Q: What does ML-r2SCAN+rVV10 give for orthorhombic Bi₂AgAlSe₅ in Cmc2₁, orthorhombic?
A: The hole mass is 0.84 m_e.

Q: What does ML-r²SCAN give for Zn2TiO4 in I-42m?
A: The hole mass is 2.31 m_e.

Q: What does ML-r2SCAN+rVV10 give for SnVO3F in C2/m?
A: The hole mass is 6.3 m_e.

Q: What does ML-r2SCAN+U+rVV10 give for triclinic MoBr₂Cl₃ in P1̄, triclinic?
A: The hole mass is 3.8 m_e.

Task: estimate the ML-r2SCAN+rVV10 result for tetragonal Mg₄Zn₃CdSe₈ in P4̄m2, tetragonal.
Answer: hole mass 0.98 m_e

Q: What does ML-r²SCAN give for monoclinic Tl₄Si₅O₁₂ in C2/c, monoclinic?
A: The hole mass is 4.3 m_e.

Q: What does ML-r2SCAN+rVV10 give for triclinic Cs₂La₈Th₂Te₁₉Pd₄Pb₂ in P1, triclinic?
A: The hole mass is 1.33 m_e.

Task: estimate the ML-r²SCAN result for orthorhombic Sr₂Sc₂O₅ in Pbam, orthorhombic.
Answer: hole mass 2.15 m_e